Estimates from a network trained on simulations for materials that may not exist (not simulated directly):

formula & symmetry & functional & result \\
\hline
Sb2CuCrO6 & R3 & ML-r²SCAN+U and HSE06 & maximum e$_{31}$,f 1.49 C m⁻² \\
(0 1 0) AlMgN$_{2}$ surface & #26 & ML-r2SCAN meta-GGA & occupied surface-state energy relative to the VBM 0.202 eV \\
PaLi$_{2}$CsS$_{4}$ & #10 & ML-r²SCAN shifted to the HSE06 gap & photovoltaic efficiency limit of a 0.5 μm film from direct optical transitions 5.8 % \\
SnLi$_{3}$Ge$_{2}$ & #63 & ML-r2SCAN meta-GGA & Debye temperature (Θ$_{D}$) 312 K \\
HfScCu2Ni4 & Cmcm & ML-r2SCAN meta-GGA & elastic modulus (E) 162 GPa \\
In$_{2}$GeTe & #122 & ML-r²SCAN+rVV10 and r²SCAN & max. shear d coefficient 6.2 pC/N \\
Pt$_{9}$Ni$_{2}$Pd & #123 & ML-r2SCAN meta-GGA & magnetisation μ$_{0M}$ 0.317 T \\
Sr$_{2}$SbAg$_{2}$ & #15 & ML-r2SCAN meta-GGA & fraction of daylight transmitted by a 10-nm-thick film 32.2 % \\